{"compound": "InZn2PdLa", "space_group": "Imm2, #44", "method": "ML-r²SCAN", "bare plasma frequency ωpl [eV]": 5.1}
{"compound": "amorphous SiO2/HfO2 with an oxide layer of 50% Ca and 50% Gd", "method": "ML-r²SCAN", "remark": "a learned potential made the glass; this method failed a lab check; the HfO2 is largely crystalline", "ΔVt [V]": -0.69}